Surrogate-model predictions for materials that may not exist (not calculations).

[an ML model of the study of a defect (r²SCAN, against HSE06's band edges)] LaNbO4 (#14), vanadium dopant on a Nb site (remark: further charges may be stable): defect formation energy at mid-gap under the most favorable growth conditions = 0.46 eV
[ML-r²SCAN+rVV10 with HSE06 band edges] film of CuAu(101) on NaTaO3(120): Φ_Bn = 0.38 eV
[ML-r²SCAN+rVV10 with HSE06 band edges] Zr(0001) [P63/mmc]/YF3(010) [Pnma] interface (remark: this method failed a lab check): Φ_Bn = 2.88 eV
[ML-DFT-HSE06] Sr2TiO4 (#14), interstitial O (O_i) (remark: further charges may be stable): E(+/0) - E_VBM = 0.79 eV
[ML-r²SCAN with HSE06 band edges] GeSi2O6 (#19), N dopant on an O site (N_O), in the growth that favours it most (remark: further charges may be stable): ΔH_f (E_F = E_VBM + E_g/2) = 3.21 eV
[ML-r²SCAN+U] CdNiP2O7 (#4): formation enthalpy = -2.16 eV/atom
[an ML model of a dielectric-dependent hybrid with spin–orbit coupling] β-AlInxGa1−xO3 (x = 0.25)/β-Al1.5In0.25Ga0.25O3 interface, coherently strained to (−201)-oriented β-Al1.25In0.5Ga0.25O3 (remark: this method failed a lab check): conduction-band edge of β-Al1.5In0.25Ga0.25O3 above that of β-AlIn0.25Ga0.75O3 = 0.36 eV
[ML-DFT-r2SCAN] Tl3Ga5O12 (#6): ε(0) = 17.4
[ML-DFT-r2SCAN] DyOCl (#166): high-frequency dielectric constant ε_∞ (r2SCAN) = 3.50
[ML-HSE06 with spin–orbit coupling] GaAs1−xPx (x = 0.125)/Al0.125Ga0.875As0.875P0.125 interface, coherently strained to (110)-oriented GaAs (remark: this method failed a lab check): valence-band edge of GaAs0.875P0.125 above that of Al0.125Ga0.875As0.875P0.125 = 0.07 eV
[ML-r²SCAN+U] La3MnAl2O9 (#150): estimated E_gap = 1.02 eV
[ML-r²SCAN with HSE06 band edges] Ga2AsP (#160), O dopant on a Ga site (O_Ga) (remark: further charges may be stable): acceptor ionization energy (0/-) = 0.65 eV
[ML-r²SCAN+rVV10 with HSE06 band edges] NbN(100)/1L-α-In2Se3 (octahedral In down) (remark: this method failed a lab check): Φ_Bn = -0.41 eV
[ML-DFT-r2SCAN] amorphous SiO2/HfO2 with an oxide layer of 75% Nb and 25% Eu (remark: a learned potential made the glass; this method failed a lab check; the HfO2 is largely crystalline): change in threshold voltage = -0.209 V
[ML-DFT-r2SCAN] amorphous Ge26Sb16Se58 (remark: a learned potential made the glass): static dielectric constant = 17.5
[ML-r²SCAN+rVV10 with HSE06 band edges] Pnma Co2Si(001) on Cm InGa3N4(010) [wurtzite (11-20)] (remark: this method failed a lab check): Φ_Bn = 0.34 eV
[ML-DFT-HSE06] In2GaVO6 (#146): ε_∞ = 4.34
[ML-DFT-r2SCAN] Ni3B contact to Si(001), with C segregated at the interface: interface energy per unit area = 0.43 J m-2
[ML-DFT-r2SCAN] CoPd3S4 (#84): bulk elastic modulus = 119 GPa
[ML-DFT-r2SCAN] Sr2MnSi2O7Br (#100): shear modulus μ = 51 GPa
[ML-r²SCAN+D3] Si–Sb–Te–Se glass (14 at.% Si, 10 at.% Sb, 8 at.% Te and 68 at.% Se) (remark: a learned potential made the glass): formation energy = -0.17 eV/atom
[ML-HSE06 with spin–orbit coupling] In0.625Al0.375As0.5625P0.4375/MgS1−xSex (x = 0.5625) interface, coherently strained to (001)-oriented InP (remark: this method failed a lab check): conduction-band edge of MgS0.4375Se0.5625 above that of In0.625Al0.375As0.5625P0.4375 = 0.51 eV
[ML-r²SCAN with HSE06 band edges] PbTiO3 (#87), Nb dopant on a Ti site (Nb_Ti) (remark: further charges may be stable): E(+/0) - E_VBM = 3.20 eV
[ML-DFT-r2SCAN] PrAuGe (#186): formation enthalpy = -0.94 eV/atom